| Crystal | Theory | Remark | Work of separation [J/m²] |
|---|---|---|---|
| tetragonal titanium diantimonide (110)/perovskite calcium stannate (010), lattice match 4 | ML-r2SCAN+rVV10 | this method failed a lab check | 2.0 |
| cubic nickel monoaluminide (110)/tetragonal zinc fluoride (100) | ML-r2SCAN+rVV10 | this method failed a lab check | 1.0 |
| cubic V3Ge(100)/cubic barium zirconate (100) | ML-r2SCAN+rVV10 | this method failed a lab check | 2.3 |
| tetragonal copper dialuminide (110)/cubic cadmium selenide (110) | ML-r2SCAN+rVV10 | this method failed a lab check | 0.9 |
| rhombohedral SrSn2As2(0001)/orthorhombic lanthanum chromite (001) | ML-r2SCAN+rVV10 | this method failed a lab check | 0.5 |
| monoclinic strontium germanate (10-1)/tetragonal copper tungsten sulfide (001) | ML-r2SCAN+rVV10 | this method failed a lab check | 0.3 |
| P4mm BaTiO3(100) on I-42d SiO2(100), fit 2 | ML-r2SCAN+rVV10 | this method failed a lab check | 2.0 |
| tetragonal tin dioxide (110)/monoclinic ScAl3N4(010) [wurtzite (11-20)] | ML-r2SCAN+rVV10 | this method failed a lab check | 1.8 |
| Fd-3m TiW(110) [bcc (110)] on P-3m1 SrZn2As2(10-11) | ML-r2SCAN+rVV10 | this method failed a lab check | 1.9 |
| C2/m Ca3V2O8(100) on P42/mmc PtS(100) | ML-r2SCAN+rVV10 | this method failed a lab check | 1.0 |
| F-43m GaN(110) on P-3m1 MgI2(0001) | ML-r2SCAN+rVV10 | this method failed a lab check | 0.3 |
| I41md NbP(001) on Fm-3m NaCl(100) | ML-r2SCAN+rVV10 | this method failed a lab check | 0.6 |
| P63/mmc Nb2GaC(0001) on P-3m1 CaMg2N2(0001) | ML-r2SCAN+rVV10 | this method failed a lab check | 1.7 |
| orthorhombic calcium chloride (100)/rhombohedral RbNdO2(10-14) | ML-r2SCAN+rVV10 | this method failed a lab check | 0.3 |
| fcc platinum(100)/spinel zinc thioaluminate (100) | ML-r2SCAN+rVV10 | this method failed a lab check | 2.3 |
| half-Heusler HoAuSn(100)/cubic strontium titanate (110) | ML-r2SCAN+rVV10 | this method failed a lab check | 1.3 |
| fcc platinum(100)/orthorhombic chrome carbide (001), lattice match 3 | ML-r2SCAN+rVV10 | this method failed a lab check | 5.6 |
| tetragonal ditantalum silicide (101)/orthorhombic zinc silicon nitride (010) | ML-r2SCAN+rVV10 | this method failed a lab check | 2.8 |
| hexagonal tantalum disilicide (10-11)/fcc gold(111), lattice match 4 | ML-r2SCAN+rVV10 | this method failed a lab check | 2.6 |
| hexagonal PtSb(10-10)/tetragonal strontium molybdate (001) | ML-r2SCAN+rVV10 | this method failed a lab check | 0.3 |
| cubic cobalt disilicide (111)/rhombohedral Bi2GeTe4(0001) | ML-r2SCAN+rVV10 | this method failed a lab check | 0.5 |
| cubic neodymium monoselenide (100)/orthorhombic strontium zinc oxide (001) | ML-r2SCAN+rVV10 | this method failed a lab check | 1.3 |
| hexagonal Zr5Ge3(10-10)/monoclinic Zn3Mo2O9(001) | ML-r2SCAN+rVV10 | this method failed a lab check | 3.1 |
| cubic strontium fluoride (111)/rhombohedral cadmium chloride (0001), lattice match 2 | ML-r2SCAN+rVV10 | this method failed a lab check | 0.2 |
| cubic tin telluride (100)/rhombohedral NaScO2(0001) | ML-r2SCAN+rVV10 | this method failed a lab check | 0.4 |
| tetragonal manganese(II) fluoride (110)/bcc molybdenum(111) | ML-r2SCAN+rVV10 | this method failed a lab check | 1.3 |
| cubic scandium monosulfide (100)/orthorhombic AlGaN2(010) [wurtzite (10-10)] | ML-r2SCAN+rVV10 | this method failed a lab check | 1.5 |
| Fm-3m VN(100) on Cmce KO(110), fit 3 | ML-r2SCAN+rVV10 | this method failed a lab check | 0.8 |
| tetragonal strontium orthotitanate (001)/tetragonal strontium peroxide (001) | ML-r2SCAN+rVV10 | this method failed a lab check | 0.6 |
| orthorhombic V3B4(001)/tetragonal silver aluminum sulfide (101), lattice match 2 | ML-r2SCAN+rVV10 | this method failed a lab check | 2.4 |
| rhombohedral Ti5Al2C3(0001)/bcc tantalum(110), lattice match 2 | ML-r2SCAN+rVV10 | this method failed a lab check | 4.6 |
| F-43m HoNiSb(110) on Pm-3m Ti3InN(100) | ML-r2SCAN+rVV10 | this method failed a lab check | 2.5 |